Surrogate-model predictions

crystal & theory & remark & W$_{sep}$ [J m-2] \\
\hline
hexagonal GaN(11-20)/CuBSe$_2$(101) interface & ML-r2SCAN+rVV10 & - & 1 \\
Ni$_3$Se$_2$(10-11)/TiAl$_3$(001) interface & ML-r2SCAN+rVV10 & - & 2.6 \\
Pt$_3$Ge$_2$(100)/Pd$_2$B(110) interface & ML-r2SCAN+rVV10 & - & 2.8 \\
Ni$_3$Sn$_4$(20-1)/NaHoS$_2$(10-11) interface & ML-r2SCAN+rVV10 & this method failed a lab check: work of separation & 1 \\
SrNbO$_3$(010)/Cu$_3$TaS$_4$(100) interface & ML-r2SCAN+rVV10 & this method failed a lab check: work of separation & 1.6 \\
Al(111)–polar orthorhombic hafnia-structured ZrO$_2$(210) interface & ML-r2SCAN+rVV10 & this method failed a lab check: a work of adhesion's change between two substrates & 1.3 \\
PdTe$_2$(0001)/La$_2$BiO$_2$(101) interface & ML-r2SCAN+rVV10 & - & 1.2 \\
Pb(001) on C(110) (diamond structure) & ML-r2SCAN+rVV10 & this method failed its lab check & 1.8 \\
TaRu(110)/TaMoN(001) interface & ML-r2SCAN+rVV10 & - & 2.7 \\
F-43m VFeSb(100) on I-42d ZnGeAs2(100) & ML-r2SCAN+rVV10 & - & 2.5 \\
I4/mcm Pt3Ge(101) on R-3m Bi2GeTe4(0001) & ML-r2SCAN+rVV10 & this method failed a lab check: work of separation & 1.1 \\
Cmc21 K2S3(110) on R-3m RbSmS2(0001) & ML-r2SCAN+rVV10 & - & 0.5 \\
In(001)/TaAs(001) interface & ML-r2SCAN+rVV10 & - & 3 \\
Rb$_2$TeCl$_6$(110)/K$_2$S$_3$(100) interface & ML-r2SCAN+rVV10 & - & 0.3 \\
Ti$_2$O(0001)/Al$_4$C$_3$(0001) interface & ML-r2SCAN+rVV10 & this method failed a lab check: work of separation & 2.3 \\
R-3 BaSnF6(11-20) on Fm-3m CaF2(110) & ML-r2SCAN+rVV10 & - & 0.4 \\